ML-r2SCAN+rVV10 predicts that BaCu₂Se₂(001) [Pnma] on top of InGaO₃(112̄0) [P6₃/mmc] (remark: this method failed a lab check) has a work of separation per unit area of 1.3 J m⁻². ML-r2SCAN+rVV10 predicts that Fm-3m Co(100) on P6/mmm YGa2(0001) (remark: this method failed a lab check) has a work of separation per unit area of 3.3 J m⁻². ML-r2SCAN+rVV10 gives Fm-3m GeTe(110) on Fm-3m SnF3(100) (remark: this method failed a lab check) a work of separation per unit area of 0.3 J m⁻². ML-r2SCAN+rVV10 gives Fe(110) [Im3̄m] on top of CaZnF₄(112) [I4₁/a] (remark: this method failed a lab check) a work of separation per unit area of 1.1 J m⁻². ML-r2SCAN+rVV10 predicts that LaCu₂(101̄1) [P6/mmm] on top of SrGa₂Te₄(010) [Cccm] (remark: this method failed a lab check) has a work of separation per unit area of 1.1 J m⁻². ML-r2SCAN+rVV10 predicts that Fm-3m NiSi2(111) on Fm-3m SnTe(111) (remark: this method failed a lab check) has a work of separation per unit area of 0.7 J m⁻². ML-r2SCAN+rVV10 predicts that NbAu₂(112̄0) [P6/mmm] on top of GeSb₂Te₄(0001) [R3̄m] (remark: this method failed a lab check) has a work of separation per unit area of 1.3 J m⁻². ML-r2SCAN+rVV10 gives Ti₂N(210) [P4₂/mnm] on top of Ti₆O(0001) [P3̄1c] (remark: this method failed a lab check) a work of separation per unit area of 4.2 J m⁻². ML-r2SCAN+rVV10 predicts that ZnIn₂Se₄(001) [I4̄] on top of WO₃(001) [P4/nmm] (remark: this method failed a lab check) has a work of separation per unit area of 0.4 J m⁻². ML-r2SCAN+rVV10 predicts that ZrSiSe(001) [P4/nmm] on top of VN(100) [Fm3̄m] (remark: this method failed a lab check) has a work of separation per unit area of 0.7 J m⁻². ML-r2SCAN+rVV10 gives ScAl₃(100) [Pm3̄m] on top of Y₂Si₂O₇(110) [C2/m] (remark: this method failed a lab check) a work of separation per unit area of 1.1 J m⁻². ML-r2SCAN+rVV10 predicts that LaOF(001) [P4/nmm] on top of BaTiO₃(100) [Amm2] (remark: this method failed a lab check) has a work of separation per unit area of 1.8 J m⁻². ML-r2SCAN+rVV10 predicts that Fm-3m KCl(100) on Pna21 ZnSiN2(010), fit 3 (remark: this method failed a lab check) has a work of separation per unit area of 0.5 J m⁻². ML-r2SCAN+rVV10 predicts that Cu(111) [Fm3̄m] on top of SrH₂(001) [Pnma] (remark: this method failed a lab check) has a work of separation per unit area of 1.3 J m⁻². ML-r2SCAN+rVV10 predicts that CoPt(100) [P4/mmm] on top of CaSe(100) [Fm3̄m], fit 2 (remark: this method failed a lab check) has a work of separation per unit area of 1.4 J m⁻². ML-r2SCAN+rVV10 gives SrIn₂P₂(0001) [P6₃/mmc] on top of PdF₄(100) [Fdd2] (remark: this method failed a lab check) a work of separation per unit area of 4.1 J m⁻².